formula & space group & case & method & heat of solution from its element [eV] \\
\hline
W & Im-3m & dilute Pt solute & ML-r²SCAN & 0.93 \\